A fitted model's guesses for real and hypothetical materials (not simulated directly)

Compound & Symmetry & Method & Cohesion energy [eV per atom] \\
\hline
tetragonal AgZnPSe$_4$ & I$\bar{4}$, no. 82 & ML-r²SCAN+rVV10 & 3.0 \\
trigonal Ir$_3$Be$_2$Al & P$\bar{3}$m1, no. 164 & ML-r2SCAN & 6.1 \\
monoclinic CRu & C2/m, no. 12 & ML-r2SCAN & 6.6 \\
tetragonal Cu$_2$Te$_2$O$_5$At$_2$ & P$\bar{4}$, no. 81 & ML-r2SCAN & 3.4 \\